Estimates from a network trained on simulations for materials that may not exist (not simulated directly):

Calculations on Li3MoO3F3 in R3 with ML-r2SCAN meta-GGA yield an integrated IR intensity (strongest peak) of 1762 km/mol.
Calculations on Ba2Bi2O7 in Imma, orthorhombic with ML-r2SCAN meta-GGA yield an integrated IR intensity (strongest peak) of 1320 km/mol.